All results below come from a machine-learned surrogate that estimates what the named method would give; none is a calculation or measurement. Some random noise has been added.

The ML-estimated r²SCAN+rVV10 data give the work of separation (relaxed, with the impurity staying on whichever surface gives the lower energy) for CuPd (110) on tungsten trioxide (010) with an amount of S equivalent to 0.39 ML trapped beneath the film (remark: this method failed a lab check: a work of adhesion's change between two substrates) as 0.4 J m⁻².
For a system consisting of a film of gold (111) on Pd-terminated PdCoO2 (0001) with a sheet density of 1.3e15 H atoms per cm² at the interface (remark: this method has passed no lab check, and failed one on pairs that react), the ML-estimated r²SCAN+rVV10 relaxed separation work is about 2.01 J m⁻².
Checked the ML-estimated r²SCAN relaxed separation energy per unit area for the interface between thallium (0001) and magnesium fluoride (101) containing 12.8 atoms of F per square nanometre (remark: not checked against measurements) and got about 0.54 J m⁻².
The table lists the ML-estimated r²SCAN impurity-modified work of separation for the tungsten (110)-on-molybdenum mononitride (10-11) interface carrying 1/2 ML of C (remark: not checked against measurements) as 2.9 J m⁻².
Turning to the rhodium (111)/thorium dioxide (111) stack with S at a dose of 9.2e14 cm^-2 between the layers (remark: this method failed a lab check: a work of adhesion's change between two substrates), the ML-estimated r²SCAN+rVV10 relaxed work of separation (impurity left on the energetically preferred surface) amounts to 0.6 J m⁻².
Density functional theory with ML-estimated r²SCAN puts the impurity-modified work of separation for an interface holding a sheet density of 6.7e14 C atoms per cm² between nickel (111) and rutile-structured titanium dioxide (101) (remark: not checked against measurements) at 0.5 J m⁻².
In this work, the work of separation (relaxed separated slabs minus the joined interface, per unit area, with the impurity on its preferred side) for the molybdenum (110)/lanthanum oxyorthosilicate (-101) junction incorporating 6.9e14 atoms/cm² of P (remark: this method failed a lab check: a work of adhesion's change between two substrates) at the ML-estimated r²SCAN+rVV10 level is 0.85 J m⁻².
